Approximate values: calculated results with some random noise added.

In this work, the conduction band offset ΔEc (positive if lower in CdS₀.₈₇₅Se₀.₁₂₅) for CdS₀.₈₇₅Se₀.₁₂₅/Hg₀.₅₆₂₅Cd₀.₄₃₇₅S, strained to InP (001) at the approximate HSE06 with spin–orbit coupling level is -0.37 eV.
Going by approximate HSE06 with spin–orbit coupling, the conduction band offset ΔEc (positive if lower in In₀.₆₂₅Al₀.₃₇₅As₀.₇₅P₀.₂₅) for In0.625Al0.375As0.75P0.25/InP on InP(001) should be -0.3 eV.
[approximate HSE06 with spin–orbit coupling] The conduction band offset ΔEc (positive if lower in AlSb) for AlSb/In₀.₃₁₂₅Al₀.₆₈₇₅As₀.₂₅Sb₀.₇₅, strained to GaSb (001) is -0.20 eV.
What does approximate HSE06 with spin–orbit coupling give for the conduction band offset ΔEc (positive if lower in GaAs) of GaAs/In₀.₂₅Al₀.₄₃₇₅Ga₀.₃₁₂₅As₀.₅P₀.₅, strained to GaAs (001)? about 0.18 eV.
The entry for In₀.₃₁₂₅Al₀.₆₈₇₅As/InP, strained to AlAs₀.₆₂₅Sb₀.₃₇₅ (001) records the approximate HSE06 with spin–orbit coupling conduction band offset ΔEc (positive if lower in In₀.₃₁₂₅Al₀.₆₈₇₅As) as about -0.2 eV.
Note that the approximate HSE06 with spin–orbit coupling conduction band offset ΔEc (positive if lower in Ge) for Ge/MgS, strained to GaAs (110) (remark: this method failed a lab check: barrier for electrons) is about 0.51 eV.
